Surrogate-model predictions

When P21/c Ca3WO6(010) on Fm-3m NaI(100) is calculated with ML-r²SCAN+rVV10 with HSE06 band edges, the valence-band offset (Ca3WO6 minus NaI) is -0.97 eV.
We ran ML-r²SCAN+rVV10 with HSE06 band edges on the Cmc21 Ca3Ti2O7(100)/Cmc21 Ca3Ti2O7(110) interface, coincidence cell 3 and found that its valence-band offset (film minus the substrate) is 0.11 eV.
When the Cmce Bi2TeO6(110)/P4mm BaTiO3(100) interface is calculated with ML-r²SCAN+rVV10 with HSE06 band edges, the valence-band offset (Bi2TeO6 minus BaTiO3) is -0.12 eV.
When P-3m1 HfS2(0001) on Cmcm CaSO4(100) is calculated with ML-r²SCAN+rVV10 with HSE06 band edges, the valence-band offset (HfS2 minus CaSO4) is 1.98 eV.
We ran ML-r²SCAN+rVV10 with HSE06 band edges on the R3c BiFeO3(11-20)/Ia-3 Gd2O3(110) interface (remark: 4f levels left out) and found that its valence-band offset (BiFeO3 minus Gd2O3) is 0.63 eV.
When the P-3m1 CaI2(0001)/Fm-3m PbS(100) interface is calculated with ML-r²SCAN+rVV10 with HSE06 band edges, the valence-band offset (CaI2 minus PbS) is -2.57 eV.
When the P-3m1 MgCl2(0001)/R-3m CaGa2As2(11-20) interface is calculated with ML-r²SCAN+rVV10 with HSE06 band edges, the valence-band offset (MgCl2 minus CaGa2As2) is -5.83 eV.
We ran ML-r²SCAN+rVV10 with HSE06 band edges on the I-42d CaGeN2(001)/P63/mmc BN(0001) interface and found that its valence-band offset (CaGeN2 minus BN) is 1.08 eV.
When C2/m Al2O3(100) on C2/m CuNbO3(110) is calculated with ML-r²SCAN+rVV10 with HSE06 band edges, the valence-band offset (Al2O3 minus CuNbO3) is -1.62 eV.
When the P63/mmc Li3P(0001)/R-3c InF3(01-12) interface is calculated with ML-r²SCAN+rVV10 with HSE06 band edges, the valence-band offset (Li3P minus InF3) is 5.99 eV.
We ran ML-r²SCAN+rVV10 with HSE06 band edges on the Fm-3m Na2S(111)/F-43m CdTe(111)B interface and found that its valence-band offset (Na2S minus CdTe) is -1.06 eV.
When the F-43m SiGe(110)/I-42d ZnSiAs2(100) interface, coincidence cell 4 is calculated with ML-r²SCAN+rVV10 with HSE06 band edges, the valence-band offset (SiGe minus ZnSiAs2) is 0.36 eV.
We ran ML-r²SCAN+rVV10 with HSE06 band edges on P42/nmc ZrO2(100) on Fd-3m HgIn2O4(110) and found that its valence-band offset (ZrO2 minus HgIn2O4) is -0.41 eV.
When I41/amd SrCu2O2(100) on P63mc BeO(10-10), fit 3 is calculated with ML-r²SCAN+rVV10 with HSE06 band edges, the valence-band offset (SrCu2O2 minus BeO) is 3.03 eV.
When the P63/mmc InSe(0001)/I-42m Cu2HgGeS4(110) interface is calculated with ML-r²SCAN+rVV10 with HSE06 band edges, the valence-band offset (InSe minus Cu2HgGeS4) is 0.06 eV.
We ran ML-r²SCAN+rVV10 with HSE06 band edges on the I4/mcm SrS2(001)/P212121 BaGeO3(001) interface and found that its valence-band offset (SrS2 minus BaGeO3) is 2.02 eV.
When the C2/m AlNbO4(001)/P21 HfZrO4(001) [ferroelectric hafnia (100)] interface is calculated with ML-r²SCAN+rVV10 with HSE06 band edges, the valence-band offset (AlNbO4 minus HfZrO4) is -0.12 eV.
When Immm RbO(011) on R-3m BaGeF6(10-10) is calculated with ML-r²SCAN+rVV10 with HSE06 band edges, the valence-band offset (RbO minus BaGeF6) is 6.78 eV.
When the R-3c Al2O3(01-12)/Immm RbO(001) interface, coincidence cell 2 is calculated with ML-r²SCAN+rVV10 with HSE06 band edges, the valence-band offset (Al2O3 minus RbO) is -5.70 eV.
When the Fdd2 Sr3As4(010)/F-43m SiC(110) interface is calculated with ML-r²SCAN+rVV10 with HSE06 band edges, the valence-band offset (Sr3As4 minus SiC) is 1.15 eV.
When the I4/mcm TlSe(100)/P42/mnm TiO2(110) interface is calculated with ML-r²SCAN+rVV10 with HSE06 band edges, the valence-band offset (TlSe minus TiO2) is 2.46 eV.
We ran ML-r²SCAN+rVV10 with HSE06 band edges on the R-3m AgInO2(01-12)/Fm-3m Li2Se(110) interface, coincidence cell 3 and found that its valence-band offset (AgInO2 minus Li2Se) is -0.52 eV.
We ran ML-r²SCAN+rVV10 with HSE06 band edges on the Pnma Sr2Si(100)/Cmc21 Si2N2O(100) interface, coincidence cell 2 and found that its valence-band offset (Sr2Si minus Si2N2O) is 3.78 eV.
We ran ML-r²SCAN+rVV10 with HSE06 band edges on the Pm-3m KMgF3(110)/Cmc21 Ca3Ti2O7(100) interface and found that its valence-band offset (KMgF3 minus Ca3Ti2O7) is -4.06 eV.
We ran ML-r²SCAN+rVV10 with HSE06 band edges on F-43m InSb(110) on Cmc21 Mg2PN3(100) and found that its valence-band offset (InSb minus Mg2PN3) is 1.04 eV.
When Fm-3m ScN(100) on P-3m1 TiS2(0001) is calculated with ML-r²SCAN+rVV10 with HSE06 band edges, the valence-band offset (ScN minus TiS2) is 0.15 eV.
We ran ML-r²SCAN+rVV10 with HSE06 band edges on the P41212 MgAs4(100)/R3m InGaZnO4(11-20) interface and found that its valence-band offset (MgAs4 minus InGaZnO4) is 2.35 eV.
When Ia-3 AgSbF6(110) on Fm-3m NaCl(110), fit 3 is calculated with ML-r²SCAN+rVV10 with HSE06 band edges, the valence-band offset (AgSbF6 minus NaCl) is -0.18 eV.
When the Pnma CaH2(011)/Ibam SiSe2(110) interface is calculated with ML-r²SCAN+rVV10 with HSE06 band edges, the valence-band offset (CaH2 minus SiSe2) is 0.88 eV.
We ran ML-r²SCAN+rVV10 with HSE06 band edges on Pn-3m Cu2O(110) on P42/mnm ZnF2(101) and found that its valence-band offset (Cu2O minus ZnF2) is 4.19 eV.
We ran ML-r²SCAN+rVV10 with HSE06 band edges on the F-43m SiC(110)/F-43m AlAs(110) interface, coincidence cell 2 and found that its valence-band offset (SiC minus AlAs) is -0.67 eV.
When the Pna21 BiInO3(100)/I4/mmm Ba2SnO4(001) interface is calculated with ML-r²SCAN+rVV10 with HSE06 band edges, the valence-band offset (BiInO3 minus Ba2SnO4) is 0.21 eV.